K₃Zn(NO₃)I₄ (Pnma) was studied in ML-r2SCAN+rVV10, where its predicted least direct gap with spin-orbit coupling equals 3.46 eV.
Within ML-DFT-HSE06, Ti₂Ir₂AlSb (I4̄2d) is found to have a predicted least direct gap with spin-orbit coupling of 1.28 eV.